Machine-learning estimates, not calculations

diamond cubic Si [Fd-3m], I on Si's site next to Te on Si's site | ML-estimated HSE06 | binding energy (positive if they attract) (I_Si(0) + Te_Si(0) → I_Si–Te_Si(0)): 1.54 eV
theta-Al2O3 [C2/m], interstitial Al next to interstitial H | estimated HSE06 | binding energy (positive if they attract) (Al_i(+3) + H_i(+1) → Al_i–H_i(+4)): -1.26 eV
monoclinic HfO2 [P21/c], N on O's site next to interstitial N | surrogate HSE06 | binding energy (positive if they attract) (N_O(-1) + N_i(+1) → N_O–N_i(0)): 1.54 eV
4H-SiC [P63mc], Mn on C's site next to a vacancy of Si | estimated HSE06 | binding energy (positive if they attract) (Mn_C(+2) + v_Si(0) → Mn_C–v_Si(+2)): 4.64 eV